A fitted model's guesses for possibly hypothetical materials.

[ML-DFT-r2SCAN] a-Hf0.6Zr0.2In0.2O1.9 (remark: a learned potential made the glass): static relative permittivity = 19.6
[ML-r2SCAN with HSE06 band edges] ZnInAlO4 (Cmcm), F incorporated on the O sublattice, in the growth that favours it most (remark: further charges may be stable): formation energy (E_F = E_g/2) = -0.63 eV
[ML-r2SCAN+rVV10] Bi(0001) on ZnF2(110) (rutile structure) (remark: this method failed a lab check): interfacial work of separation = 0.34 J/m^2
[ML-r2SCAN+rVV10] a-SnPbSiHfOxNy (Sn:Pb:Si:Hf = 38:23:21:18, O:N = 55:45) (remark: a learned potential made the glass): E = 102 GPa
[ML-DFT-r2SCAN] Hf5Al6Zn3Cu3 (Amm2), (015) surface: work function Φ = 4.25 eV
[ML-r2SCAN+rVV10] a-Hf0.75Al0.25O1.875 (remark: a learned potential made the glass): E = 155 GPa
[ML-DFT-r2SCAN] HfO2 with a W3Ir metal gate (remark: a learned potential made the glass): unrelaxed work of adhesion = 3.05 J/m^2
[ML-r2SCAN+rVV10] single-layer BiOCl on an Ir(110) electrode: rigid work of separation = 0.78 J/m^2
[ML-r2SCAN with HSE06 band edges] ordered MgSe0.2S0.8 (I4/mmm), F incorporated on the Se sublattice, in the growth that favours it most (remark: further charges may be stable): formation energy (E_F = E_g/2) = 0.24 eV
[ML-r2SCAN+rVV10] orthorhombic LaScO3(001) with a rhombohedral RbDyS2(10-14) overlayer (remark: this method failed a lab check): interfacial work of separation = 0.93 J/m^2
[ML-DFT-HSE06] RbFeS2 (C2/c), native Fe interstitial (remark: further charges may be stable): ε(+/0) − E_v = 1.79 eV
[ML-DFT (LDA)] RhGaGe (P21/m): shear modulus μ = 46.5 GPa